Estimated by a model fitted to DFT

We ran surrogate r2SCAN on Fe(i) in the +2 charge state in Si (diamond-cubic) and found that its kinetic barrier to long-range diffusion is 0.77 eV.

When the Hf_In-O_In complex in InGaZnO4 (P2/m) (an ordered alloy) is calculated with ML-estimated HSE06 (remark: shallow levels aren't counted), the transition level for +3/+2 relative to the VBM is 0.2 eV.

When the In interstitial carrying total charge +3 in HfO2 (monoclinic) is calculated with ML-estimated r2SCAN, the migration barrier is 2.37 eV.

When Sn substituting for Al beside B replacing an Al atom in 2H-AlN is calculated with surrogate HSE06, the binding energy (positive if they attract) (B_Al(+1) + Sn_Al(+1) → B_Al–Sn_Al(+2)) is -0.33 eV.

We ran ML-estimated HSE06 on N on O's site next to interstitial Cl in cuprite (Cu2O) and found that its binding energy, neutral complex from neutral partners is 1.56 eV.

When a complex of a P_Mo substitution and a F atom at an interstitial site in bulk 2H-MoS2 is calculated with ML-estimated HSE06, the binding energy at E_F = mid-gap is -0.23 eV.

We ran surrogate HSE06 on a S atom occupying a Si site beside In in place of one Si atom in zinc-blende SiC and found that its pair binding energy for a Fermi level at the valence band's top is 0.75 eV.

When the Hf_Zr-Cl_i complex in monoclinic ZrO2 is calculated with ML-estimated HSE06, the binding energy associated with Hf_Zr(0) + Cl_i(-1) → Hf_Zr–Cl_i(-1) is 0.12 eV.